Task: estimate the ML-r2SCAN with HSE06's shift result for amorphous Ti42Ge28Ta19Nb11 oxide (remark: a learned potential made the glass; this method failed a lab check).
Answer: estimated Tauc band gap 4.33 eV

Task: estimate the ML-HSE06 result for SrCu2Se2 [Cmmm].
Answer: estimated energy gap 1.42 eV

Q: What does ML-r2SCAN+rVV10 with HSE06 band edges give for the TaSe3(10-2)/La2SiO5(010) contact (remark: this method failed a lab check)?
A: The n-type Schottky barrier height is 4.05 eV.

Q: What does ML-r2SCAN+rVV10 with HSE06 band edges give for AgMg(110) in contact with SnO(001)?
A: The n-type Schottky barrier height is -0.36 eV.

Q: What does ML-HSE06 give for the point defect V_Li in Li2Mo2Se7 [P-1] (remark: further charges may be stable)?
A: The (0/-1) thermodynamic transition level above the valence band edge is 0.28 eV.

Q: What does ML-r2SCAN+rVV10 with HSE06 band edges give for the point defect La_Cd in ordered Hg0.5Cd0.5Te [P3m1] (at the allowed chemical potentials that minimize its formation energy) (remark: further charges may be stable)?
A: The ΔHf (EF = E_VBM + Eg/2) is 1.02 eV.

Task: estimate the ML-r2SCAN result for LaTbMgAl [F-43m].
Answer: bulk modulus B 49.8 GPa

Q: What does ML-r2SCAN+U give for Ba3Sb4MoO15 [P4/mbm]?
A: The ΔHf is -2.21 eV per atom.